AlPSe3 (space group C2/m, #12) by ML-r²SCAN+rVV10 => hole mass 0.90 m_e
BaCuF7Rh (space group Pmc21, #26) by ML-r²SCAN+U => hole mass 19.0 m_e
C18H14W2O5 (space group Cmc21, #36) by ML-r²SCAN+rVV10 => hole mass 10.9 m_e
Ca3NbO6 (space group Cmc21) by ML-r²SCAN => hole mass 4.3 m_e
BiIrO3 (space group R-3, #148) by ML-r²SCAN+rVV10 => hole mass 1.38 m_e
As3Ba2Be6P9Pa4 (space group Pnnm, #58) by ML-r²SCAN+rVV10 => hole mass 0.66 m_e
Cl2F2In2V (space group C2/m, #12) by ML-r²SCAN+U+rVV10 => hole mass 6.6 m_e
Cl8I2KNa (space group P1, #1) by ML-r²SCAN+rVV10 => hole mass 6.7 m_e
Ag2Cl30Mo3Se4 (space group P-31m, #162) by ML-r²SCAN+U+rVV10 => hole mass 8.3 m_e
AlBa2CsO4 (space group P213, #198) by ML-r²SCAN => hole mass 8.1 m_e
BaCdMgO3 (space group Cmcm, #63) by ML-r²SCAN => hole mass 1.74 m_e
eulytine (Bi4O12Si3) by ML-r²SCAN => hole mass 1.95 m_e
BaNa2SrSn2Ge2P8 (space group P2/m) by ML-r²SCAN+rVV10 => hole mass 0.72 m_e
C12H8CuIN4 (space group P-1, #2) by ML-r²SCAN+rVV10 => hole mass 8.2 m_e
Cl4H4LiOP6STe (space group P-1, #2) by ML-r²SCAN+rVV10 => hole mass 4.3 m_e
C16H14CuIN2S3 (space group P-1) by ML-r²SCAN+rVV10 => hole mass 12.7 m_e
B2N14Na5ReSc8 (space group Cc, #9) by ML-r²SCAN => hole mass 2.36 m_e
BTe (space group P63/mmc, #194) by ML-HSE06 with spin-orbit coupling where it matters, averaged at 300 K, over all directions => mean hole mass in HSE06 0.35 mₑ
Gd3O12Rb3Te2 (space group Ia-3d, #230) by ML-r²SCAN => hole mass 5.9 m_e
AgNaO4Sc2 (space group Pbcm, #57) by ML-r²SCAN, averaged at 300 K, over all directions => mean hole mass 2.31 mₑ
brownmillerite-type Al2Ca2O5 by ML-r²SCAN => hole mass 1.17 m_e
CsFr2At3 (space group P-3m1) by ML-r²SCAN+rVV10 => hole mass 2.65 m_e
Br4KNbO (space group C2, #5) by ML-r²SCAN+rVV10 => hole mass 2.25 m_e
Ba3KO6Ta (space group R-3c, #167) by ML-r²SCAN => hole mass 5.4 m_e